Learned estimates of DFT results for real and hypothetical materials (not simulated directly)

When B6Pt21Tm2 [Fm-3m] is calculated with ML-r2SCAN, the formation energy is -0.5 eV/atom.